None of the values below was calculated or measured; each is a machine-learned estimate of what the named method would yield. Some random noise has been added.

For a system consisting of a defect pair in Ge with one Ta atom in place of a host Ge atom next to one Na atom in an interstitial position, the ML-predicted HSE06 pair stabilization energy (energy saved by combining two neutral defects into a neutral complex) is 0.32 eV.
ML-predicted HSE06 puts the binding energy (energy released when two neutral defects form a neutral pair) for the nearest-neighbour pair of Pd substituting for Si and one Sc atom in an interstitial position in SiGe, ordered as zinc blende (the real alloy is random) at 2.4 eV.
The ML-predicted HSE06 prediction for the binding energy (separated minus paired, all defects neutral) of C substituting for Si as a nearest neighbour of a single Se atom replacing Si in SiGe (F-43m) is 0.9 eV.
The ML-predicted HSE06 prediction for the pair binding energy (energy of the isolated neutral defects minus that of the neutral pair) of a pair of adjacent defects in SiGe (F-43m) comprising Pd at a site normally held by Ge and the V_Si defect is 2.00 eV.
In the case of the Re-on-Si substitution and Bi at a site normally held by Si side by side in Si (Fd-3m) (remark: all defects neutral), the defect-defect binding energy from ML-predicted HSE06 is about 1.0 eV.
Our ML-predicted HSE06 estimate of the total association energy (energy released when the vacancy and all dopants come together, all species neutral) for a single BSb3V defect in silicon is 5.30 eV.
In the ML-predicted r2SCAN+rVV10 description of SrO(001) (rock salt structure) covered first with 13.2 atoms/nm² of S and then with Ni(001) (remark: this method failed a lab check: a work of adhesion's change between two substrates), the impurity-modified work of separation is 0.8 J/m2.
Within ML-predicted HSE06, the association energy (energy released on pairing, with all species neutral) for bulk 2H-WS2 with Sb substituting for W sitting right next to substitutional O on the S site comes to 0.1 eV.
The ML-predicted HSE06 value of the association energy (energy released on pairing, with all species neutral) for a pair of adjacent defects in GaP (F-43m) comprising the O-on-P substitution and the N_i defect is about 2.0 eV.
Result for a film of W(110) on LaAlO3(10-14) (rhombohedral perovskite structure) with a sheet density of 9.9e14 Mg atoms per cm² at the interface (remark: not checked against measurements), ML-predicted r2SCAN level, relaxed separation energy per unit area: 1.3 J/m².
With the ML-predicted r2SCAN functional, the dopant segregation energy for NiGe on Si(111) with substitutional Ge at the interface (remark: an idealized interface) works out to 0.2 eV.
Checked the ML-predicted r2SCAN segregation energy (negative when the best interface site is more stable than a site inside the semiconductor) for an interstitial Cr atom at an interface site in the Mo/Ge(001) stack (remark: an idealized interface) and got -2.06 eV.
For an overlayer of CuAu(101) on 4H-type SiC(11-20) with Mn at 6.5 atoms per nm² at the buried interface (remark: this method failed its lab check), ML-predicted r2SCAN+rVV10 gives the relaxed interfacial work of separation as about 2.86 J/m2.
The predicted pair binding energy for the 1NN complex of a single O atom replacing N with an extra Al atom between lattice sites in wurtzite AlN (remark: all defects neutral), using ML-predicted HSE06, is 0.0 eV.
